compound  theory  interface distance d<sub>int</sub> [angstrom]
Sn(100)/WSi<sub>2</sub>(001) interface  ML-r2SCAN+rVV10  2.34
Pd(001)/Ni<sub>2</sub>Si(100) interface  ML-r2SCAN+rVV10  1.46
Pt(001) on Li3PO4(110) (lithiophosphate structure)  ML-r2SCAN+rVV10  2.19
Co(0001)/BeAl<sub>2</sub>O<sub>4</sub>(101) interface  ML-r2SCAN+rVV10  1.53
Na(110)/SnO<sub>2</sub>(100) interface  ML-r2SCAN+rVV10  1.14
Pt3Sn(111) on TaN-ended TaN(0001) (ε-TaN structure)  ML-r2SCAN+rVV10  2.17
Ir(111)/SrMoO<sub>4</sub>(001) interface  ML-r2SCAN+rVV10  2.13
Os(0001)/B-terminated W<sub>2</sub>B(001) interface  ML-r2SCAN+rVV10  1.53
CuZn(110)/MgF<sub>2</sub>(110) interface  ML-r2SCAN+rVV10  2.21
Co(0001)/V<sub>2</sub>C(110) interface  ML-r2SCAN+rVV10  1.64
CoAl(110)/KTaO<sub>3</sub>(110) interface  ML-r2SCAN+rVV10  1.49
Ga(010)/MgF<sub>2</sub>(101) interface  ML-r2SCAN+rVV10  2.31
Rh(111)/ScN(001) interface  ML-r2SCAN+rVV10  2.25
Sn(100)/rutile-structured GeO<sub>2</sub>(110) interface  ML-r2SCAN+rVV10  2.20
Mo(110) on OsO2(110) (rutile structure)  ML-r2SCAN+rVV10  1.27
Ag(111) on B-ended ScB2(11−21) (aluminium diboride structure)  ML-r2SCAN+rVV10  1.78
TiAl(101)/Pd<sub>2</sub>Si(11−21) interface  ML-r2SCAN+rVV10  2.03
Ni(111)/Hf-terminated HfB<sub>2</sub>(0001) interface  ML-r2SCAN+rVV10  2.25
Cu(111)/TiB(101) interface  ML-r2SCAN+rVV10  1.56
Cu<sub>3</sub>Au(111)/bixbyite-structured In<sub>2</sub>O<sub>3</sub>(110) interface  ML-r2SCAN+rVV10  1.99
NiAl(110)/GaPO<sub>4</sub>(01−12) interface  ML-r2SCAN+rVV10  1.77
Re(0001)/YVO<sub>4</sub>(110) interface  ML-r2SCAN+rVV10  1.61
CuAu(101)/quartz-structured SiO<sub>2</sub>(0001) interface  ML-r2SCAN+rVV10  3.14
Mo(110)/NbSi<sub>2</sub>(11−21) interface  ML-r2SCAN+rVV10  1.97
RuAl(110) on BaSO4(100) (baryte structure)  ML-r2SCAN+rVV10  2.03
CoAl(110)/CaO(110) interface  ML-r2SCAN+rVV10  2.26
Al3Sc(111) on Si3N4(0001) (α-silicon nitride structure)  ML-r2SCAN+rVV10  1.74
Ru(0001)/MgF<sub>2</sub>(110) interface  ML-r2SCAN+rVV10  2.21
Sn(100)/MoO<sub>2</sub>(010) interface  ML-r2SCAN+rVV10  2.27
Sr(111) on Si-ended RuSi(111) (caesium chloride structure)  ML-r2SCAN+rVV10  2.05
CuAu(101)/BiOCl(001) interface  ML-r2SCAN+rVV10  2.81
Rh(111)/corundum-structured Ga<sub>2</sub>O<sub>3</sub>(11−20) interface  ML-r2SCAN+rVV10  1.84